Approximate values from a learned model for possibly hypothetical materials:

Task: estimate the ML-DD-RSH-CAM result for a Ni-on-Dy substitution in Na3DyHo2Mg3Se9 [P2_1/c, #14] (remark: further charges may be stable; 4f levels left out).
Answer: (0/+1) CTL above the VBM 0.06 eV

Task: estimate the ML-RPBE result for the (100) surface of ScZrNi [P4/mbm].
Answer: DFT (RPBE) adsorption energy for C* 0.79 eV

Q: What does ML-DFT-r2SCAN give for the (101) surface of Cu3P4S3Br3 [Pnma]?
A: The ionisation energy is 5.53 eV.

Task: estimate the ML-r²SCAN+rVV10 result for Sn as a dilute alloying solute in Sb (antimony) [R-3m, No. 166].
Answer: enthalpy of dissolution of the solute from its elemental form 0.05 eV

Q: What does ML-r²SCAN+rVV10 give for a (3 1 0) slab of Be2 Se1 Te2 Zn1 [Cmc2<sub>1</sub>, No. 36]?
A: The surface energy σ is 0.49 J/m2.

Task: estimate the ML-DFT-r2SCAN result for the (110) surface of CaNb4Cu4FeO13 [P4/m].
Answer: surface energy σ 0.92 J/m2

Task: estimate the ML-DFT-r2SCAN result for Cs2 F6 Li1 Tl1 [Fm-3m, No. 225].
Answer: ion-clamped dielectric constant 2.48

Q: What does an ML model of the study of a defect (r²SCAN, against HSE06's band edges, with one trapped carrier's self-interaction removed) give for hydrogen at an interstitial site (H<sub>i</sub>) in LaTaO<sub>4</sub> (lanthanum tantalate) [P2<sub>1</sub>/c, No. 14] (remark: further charges may be stable)?
A: The ΔH<sub>f</sub> of the defect at E<sub>F</sub> = E<sub>VBM</sub> + E<sub>g</sub>/2 in its most favorable growth limit is 0.12 eV.

Q: What does ML-DFT-r2SCAN give for C3 Co3 Nb2 Si12 Zr1 [C2/m, No. 12]?
A: The estimated band gap is 0.00 eV.

Q: What does ML-r²SCAN on a learned potential's paths give for diffusion of interstitial tantalum in Mg2 O4 Ta1 [Imm2, No. 44] (ion charge: 1, path: the easiest)?
A: The migration barrier E<sub>m</sub> is 1.28 eV.

Q: What does an ML model of a dielectric-dependent hybrid with spin–orbit coupling give for a lead zirconate/BaHf<sub>x</sub>Sn<sub>1−x</sub>O<sub>3</sub> (x = 0.75) heterostructure on a (001) SrTiO<sub>3</sub> substrate (remark: this method failed a lab check)?
A: The conduction band offset ΔE<sub>c</sub> (positive if lower in the first layer) is 1.79 eV.

Q: What does ML-DFT-r2SCAN give for Cu1 Ir2 Mn7 Zn1 [P4/m, No. 83]?
A: The estimated band gap is 0.00 eV.

Task: estimate the ML-DFT-r2SCAN result for Al3 Au2 Hf3 Ir1 [P-62m, No. 189].
Answer: Drude plasma energy ħΩ_p 3.04 eV

Q: What does ML-r²SCAN+rVV10 give for amorphous Sn<sub>0.09</sub>Se<sub>0.68</sub>S<sub>0.23</sub> (remark: a learned potential made the glass)?
A: The formation energy per atom (E<sub>form</sub>) is 0.01 eV atom⁻¹.

Q: What does ML-DFT-HSE06 give for Ca1 In10 O16 [R3m, No. 160]?
A: The estimated band gap is 2.40 eV.

Task: estimate the ML-r²SCAN with hybrid band edges result for amorphous B0.8Y0.2O1.5 on GaN (remark: a learned potential made the glass; this method failed a lab check).
Answer: conduction band offset ΔE<sub>c</sub> (positive if lower in the semiconductor) 3.77 eV